MnCr₂TiO₆ in R3, #146; ML-r2SCAN; m_h*: 8.1 m_e
YCu5 on Si(001), with segregated N; ML-r²SCAN with HSE06 band edges (remark: this method failed a lab check); Schottky barrier height for electrons: 0.28 eV
a-Si₀.₆₂Ca₀.₂₆B₀.₁₂O₁.₃₅N₀.₂₂; ML-r²SCAN+rVV10 (remark: a learned potential made the glass); energy of formation: -2.75 eV per atom
(112)-oriented Sr₂MoO₄ surface in I4/mmm, #139, from the bulk band edges; ML-r²SCAN+U; ionization energy: 3.33 eV
La₈Ir₂In in C2/m, #12; ML-r2SCAN; estimated band gap: 0.00 eV
AlInN₂(110) [wurtzite (10-10)]/trigonal Si₃N₄(101̄0); ML-r²SCAN+rVV10 (remark: this method failed a lab check); work of separation W_sep: 2.82 J m-2
CaNbSi₃ in I4mm, #107; ML-r2SCAN; compression modulus: 100 GPa
VPd3 on ZnO(000-1); ML-r2SCAN; interfacial energy per unit area (γ_int): 0.65 J m-2
Au₂Bi deposited on AlN(0001̄); ML-r²SCAN with HSE06 band edges (remark: this method failed a lab check); Schottky barrier height for electrons: 3.52 eV
LiTa₃O₈(110) grown on Si₃Ge(112) [diamond structure (110)]; ML-r²SCAN+rVV10 with HSE06 band edges; valence band offset (film relative to the substrate): -4.27 eV
(112)-oriented Er₂CuAl surface in P4/mmm, #123; ML-r2SCAN; E_ads of H₂O (r2SCAN): -0.98 eV
LiMnGaO₄ in P4₁22, #91; ML-HSE06; high-frequency dielectric constant: 4.41
(001)-oriented ThV₄O₁₂ surface in C2, #5, from the bulk band edges; ML-HSE06; ionization energy: 9.64 eV
(213̄1)-oriented ordered Al₁.₅Ga₀.₅O₃ surface in R3̄, #148; ML-r²SCAN+rVV10; ionization energy: 6.69 eV
monolayer PtS2 on NbN(100); ML-r²SCAN+rVV10 with HSE06 band edges (remark: this method failed a lab check); Schottky barrier height for electrons: 0.89 eV
amorphous Si46Hf41Y13 oxynitride with 22% N; ML-r2SCAN (remark: a learned potential made the glass); low-frequency dielectric constant: 12.5
Cu2SiSe3 in Cmc21; ML-r2SCAN; shear elastic modulus: 31.8 GPa
a-Se₃₉As₂₆Te₁₈Sb₁₇; ML-HSE06 (remark: a learned potential made the glass); estimated gap without tail states: 1.72 eV
MgBe₈P₆ in P2/c, #13; ML-r2SCAN; static dielectric constant κ: 18.7
(100)-oriented Na₆PbMgSc₄S₁₂ surface in P2/m, #10; ML-r2SCAN; surface energy γ: 0.44 J m-2
Pt₃Si deposited on ZnS(001); ML-r2SCAN; interfacial energy per unit area (γ_int): 1.10 J m-2
RbLuO₂(0001) grown on Ba₂ZnAs₂(110); ML-r²SCAN+rVV10 with HSE06 band edges; valence band offset (film relative to the substrate): -2.24 eV
Fm-3m Ni(100) on Pmn21 Cu2HgSiSe4(010); ML-r²SCAN+rVV10 (remark: this method failed a lab check); work of separation W_sep: 2.00 J m-2
a-Te₄₁Se₃₁Ga₂₈; ML-r²SCAN+D3 (remark: a learned potential made the glass); ΔE_f: -0.27 eV per atom